Machine-learning estimates, not calculations

We ran estimated r²SCAN+rVV10 on the Pd (110)/BaCu$_{4}$S$_{3}$ (010) interface (remark: this method failed a lab check: work of separation) and found that its work of separation W$_{sep}$ is 1.91 J m-2.